# Values estimated by a neural network for known or invented materials

ML-DFT-r2SCAN run on Mn2Al6B (Fm-3m) finished: reflectance (dip in reflectance) = 51 %
ML-DFT-r2SCAN run on VRh5Zn (P4/mmm) finished: reflectance (dip in reflectance) = 68 %
ML-r2SCAN+rVV10 run on CsTh2I5 (I4/mmm) finished: reflectance (dip in reflectance) = 11 %
ML-r2SCAN+rVV10 run on Ba11AgAu2N2O2 (C2/m) finished: reflectance (dip in reflectance) = 19 %
ML-DFT-r2SCAN run on CsBa2Au3 (Cmcm) finished: reflectance (dip in reflectance) = 16 %
ML-DFT-r2SCAN run on Zr2Rh5AlB2 (P4/mbm) finished: reflectance (dip in reflectance) = 44 %
ML-DFT-r2SCAN run on Ni8RuRh2 (C2/m) finished: reflectance (dip in reflectance) = 66 %
ML-DFT-r2SCAN run on ZrRhZnIn (F-43m) finished: reflectance (dip in reflectance) = 43 %
ML-DFT-r2SCAN run on Co3Pd3Ru2W (P31m) finished: reflectance (dip in reflectance) = 64 %
ML-DFT-r2SCAN run on Mn2Ir2In (Immm) finished: reflectance (dip in reflectance) = 50 %
ML-DFT-r2SCAN run on Pd2PtAl3 (Cmcm) finished: reflectance (dip in reflectance) = 30 %
ML-DFT-r2SCAN run on BaY2Zn9 (R-3m) finished: reflectance (dip in reflectance) = 49 %
ML-DFT-r2SCAN run on Sr2Cu3CdAs4 (P-4m2) finished: reflectance (dip in reflectance) = 32 %
ML-DFT-r2SCAN run on Hf3ZrZn4 (P4/mmm) finished: reflectance (dip in reflectance) = 51 %
ML-r2SCAN+rVV10 run on Mn2ZnCdCu2P4 (P2) finished: reflectance (dip in reflectance) = 42 %
ML-DFT-r2SCAN run on UCoGa4 (P-62m) finished: reflectance (dip in reflectance) = 51 %
ML-DFT-r2SCAN run on ZrV4Mn5 (P4/mmm) finished: reflectance (dip in reflectance) = 46 %
ML-DFT-r2SCAN run on Ca2RuIrNi2 (Ibam) finished: reflectance (dip in reflectance) = 51 %
ML-DFT-r2SCAN run on PuW5 (P6/mmm) finished: reflectance (dip in reflectance) = 52 %
ML-r2SCAN+rVV10 run on CoTi2Te4 (C2/m) finished: reflectance (dip in reflectance) = 37 %
ML-DFT-r2SCAN run on Hf2FeMgN (P4/mmm) finished: reflectance (dip in reflectance) = 44 %
ML-DFT-r2SCAN run on ZrPt5Ga (P4/mmm) finished: reflectance (dip in reflectance) = 54 %
ML-DFT-r2SCAN run on Ag3Zn2Si (Pmmn) finished: reflectance (dip in reflectance) = 64 %
ML-DFT-r2SCAN run on SrCaAlPd (Amm2) finished: reflectance (dip in reflectance) = 46 %